Surrogate-model predictions

According to ML-estimated r²SCAN+rVV10, the C15 ScNi2(110)/body-centered tetragonal indium(110) interface has an interface separation energy of 2.82 J/m^2.

At the ML-estimated r²SCAN+rVV10 level, Pm-3m NiAl(110) on R-3c InBO3(10-11) (remark: this method failed a lab check: work of separation) shows an interface separation energy of 1.25 J/m^2.

According to ML-estimated r²SCAN+rVV10, the tetragonal InGaSb2(001) [zincblende (100)]/cubic silver chloride (100) interface has an interface separation energy of 0.7 J/m^2.

According to ML-estimated r²SCAN+rVV10, the orthorhombic Ru5Si3(110)/orthorhombic Rb2PtS2(011) interface (remark: this method failed a lab check: work of separation) has an interface separation energy of 0.88 J/m^2.

At the ML-estimated r²SCAN+rVV10 level, the C15 MgCu2(111)/hexagonal boron nitride (0001) interface (remark: this method failed a lab check: work of separation) shows an interface separation energy of 0.59 J/m^2.

At the ML-estimated r²SCAN+rVV10 level, the hexagonal Ta3AlC2(0001)/tetragonal Ta2Ni(101) interface shows an interface separation energy of 4.99 J/m^2.

At the ML-estimated r²SCAN+rVV10 level, the hexagonal Hf5Si3(0001)/β-Ag2MoO4(111) interface (remark: this method failed a lab check: work of separation) shows an interface separation energy of 2.48 J/m^2.

According to ML-estimated r²SCAN+rVV10, Pnma Pt2Ge3(100) on P4/mmm NbRu(111) has an interface separation energy of 3.98 J/m^2.

According to ML-estimated r²SCAN+rVV10, the cubic TiRu(110)/hexagonal lithium peroxide (0001) interface (remark: this method failed a lab check: work of separation) has an interface separation energy of 1.64 J/m^2.

At the ML-estimated r²SCAN+rVV10 level, the α-Pt2Si(100)/bcc vanadium(110) interface shows an interface separation energy of 4.78 J/m^2.

At the ML-estimated r²SCAN+rVV10 level, the fcc aluminum(111)/cubic actinium dihydride (110) interface shows an interface separation energy of 1.13 J/m^2.

According to ML-estimated r²SCAN+rVV10, Fm-3m HgF2(100) on P4/nmm BaHCl(001) has an interface separation energy of 0.9 J/m^2.

According to ML-estimated r²SCAN+rVV10, the η′-Cu6Sn5(110)/cubic TmAu(111) interface has an interface separation energy of 2.48 J/m^2.

At the ML-estimated r²SCAN+rVV10 level, CuAu(101) on MoB2(10−14) (rhombohedral MoB2 structure) (remark: this method has passed no lab check, and failed one on pairs that react) shows a work of interfacial separation per unit area of 2.78 J/m^2.

According to ML-estimated r²SCAN+rVV10, the cubic yttrium monoselenide (100)/tetragonal cobalt distannide (101) interface has an interface separation energy of 1.36 J/m^2.

According to ML-estimated r²SCAN+rVV10, the hexagonal LiPd(10-10)/cubic SrMg(100) interface has an interface separation energy of 2.76 J/m^2.